Machine-learning estimates for materials that may not exist

- Mn2Mg (R-3m, rhombohedral): ML-r²SCAN free-carrier plasma frequency 2.49 eV
- Zn3MgKAs2P (Pmm2, orthorhombic): ML-r²SCAN hole effective mass mh* 0.57 m_0
- amorphous Se0.54Ge0.41Sb0.05: ML-r²SCAN (remark: a learned potential made the glass) zero-frequency dielectric constant 18.7
- CrBe3Sr2O8 (C2/c, monoclinic): an ML model of an optimally tuned hybrid with spin-orbit coupling predicted VBM–CBM gap 4.39 eV
- In (Cmce), dilute Sb solute: ML-r2SCAN+rVV10 solution energy relative to the elemental solute 0.26 eV
- Au2P2S6 (C2/c, monoclinic), S hopping between interstitial positions, path: the easiest: ML-HSE06 on a learned potential's paths migration barrier 0.62 eV
- In0.4375Al0.375Ga0.1875As–In0.875Al0.125As0.5625P0.4375 heterointerface on In0.375Ga0.625Sb(110): ML-HSE06+SOC (remark: this method failed a lab check) valence band step from In0.875Al0.125As0.5625P0.4375 to In0.4375Al0.375Ga0.1875As 0.10 eV
- ZrTe2 contact to PtTe2 monolayer: ML-r2SCAN+rVV10 with HSE06 band edges (remark: this method failed a lab check) Schottky barrier to the conduction band 0.88 eV
- Nb3Lu/a-HfO2: ML-r²SCAN (remark: a learned potential made the glass) unrelaxed interfacial separation energy per unit area 3.52 J/m^2
- C12K8N2Cl2F4 (P-1, triclinic): ML-r2SCAN+rVV10 hole effective mass mh* 8.7 m_0
- Ga2O3(0001) (R-3c) with a Na2O(111) (Fm-3m) overlayer: ML-r2SCAN+rVV10 with HSE06 band edges valence band step from Ga2O3 to Na2O 1.03 eV
- Al7CuLa2 (P-4m2, tetragonal), (001) surface plane: ML-GGA-PBEsol surface energy per unit area 1.25 J/m^2
- FeAs2(101) (Pnnm) grown on Ba3P4(010) (Fdd2): ML-r2SCAN+rVV10 (remark: this method failed a lab check) work of separation (WoS) 1.18 J/m^2
- ZrIr3 in contact with Si(111), with Al segregation: ML-r²SCAN interfacial energy per unit area (γ_int) -0.35 J/m^2
- monolayer GeSe on Ir(110): ML-r2SCAN+rVV10 with HSE06 band edges (remark: this method failed a lab check) Schottky barrier to the conduction band 0.83 eV
- PbTi0.25Zr0.75O3–Sr0.5Pb0.5Hf0.75Ti0.25O3 heterointerface on SrZr0.75Sn0.25O3(001): an ML model of a dielectric-dependent hybrid+SOC (remark: this method failed a lab check) conduction band step from PbZr0.75Ti0.25O3 to Sr0.5Pb0.5Hf0.75Ti0.25O3 0.27 eV